Estimates from a network trained on simulations for materials that may not exist (not first-principles results)

[ML-r2SCAN+rVV10 with HSE06 band edges] scandium antimonide (100) (Fm-3m)/lithium niobate (11-20) (R3c) (remark: this method failed a lab check): Schottky barrier Φn = 0.51 eV
[ML-r2SCAN+rVV10] HfRa2O4 [I4/mmm, No. 139]: ΔEf = -3.38 eV per atom
[ML-HSE06 + spin-orbit coupling] interface of GaAsSb (93.75% Sb) with In0.4375Ga0.5625As0.25Sb0.75 grown on GaAs(110) (remark: this method failed a lab check): conduction band step from GaAs0.0625Sb0.9375 to In0.4375Ga0.5625As0.25Sb0.75 = -0.20 eV
[ML-DFT-r2SCAN] YGa8Pd4 [P21212]: ΔEf = -0.56 eV per atom
[ML-DFT-r2SCAN] Cr6TaSb6 [Amm2, No. 38], neutral Cr-site vacancy, Cr-rich regime: E_form = 0.35 eV
[ML-DFT-r2SCAN] VCaSbO6 [P312, No. 149] (remark: without LO-TO splitting): maximum zone-center phonon frequency (no LO-TO splitting) = 713 cm-1
[ML-DFT-r2SCAN] SnCr6Ca [Pmma, No. 51]: ΔEf = 0.07 eV per atom
[ML-DFT-r2SCAN] a-SiO2 covered by Pb3Ni (remark: a learned potential made the glass; this method failed a lab check): effective gate work function φm,eff = 3.95 eV
[ML-DFT-r2SCAN] molybdenum mononitride/InGaAs2(110) Schottky contact: specific interface energy γi = -2.01 J/m^2
[ML-DFT-r2SCAN] Gd2(ON2)NBr [Cmmm]: shear modulus G = 32.8 GPa
[ML-r2SCAN+rVV10, quasi-harmonic to first order] BaBeHf2Te [P-6m2, No. 187]: mean linear thermal expansion coefficient at 300 K from r2SCAN = 9.7 ×10⁻⁶ K⁻¹
[ML-DFT-r2SCAN] Tb3Sb5S12 [I-43m] (remark: without LO-TO splitting): maximum zone-center phonon frequency (no LO-TO splitting) = 337 cm-1
[ML-r2SCAN+rVV10] iridium oxide (100) (P42/mnm)/MgO2H2(0001) (P-3m1) (remark: this method failed a lab check): interface separation energy = 0.46 J/m^2
[ML-DFT-r2SCAN] a-ZrO2 covered by crystalline Hf3TaN4 (remark: a learned potential made the glass): unrelaxed interfacial separation energy per unit area = 1.61 J/m^2
[ML-DFT-r2SCAN] Fe5La2Ge2 [P4/mmm, No. 123], neutral Fe-site vacancy, Fe-rich regime: E_form = 0.63 eV
[ML-r2SCAN+rVV10 with HSE06 band edges] R-3m RbHoS2(0001) on P63/mmc Al5C3N(0001) (remark: 4f levels left out): valence band step from Al5C3N to RbHoS2 = 2.01 eV